Neural-network predictions for known or invented materials (not simulated directly).

Task: estimate the ML-r2SCAN with HSE06's shift result for a-Zr-Si-Y-O (cation ratio Zr:Si:Y = 51:32:17) (remark: a learned potential made the glass; this method failed a lab check).
Answer: RI at 633 nm 1.940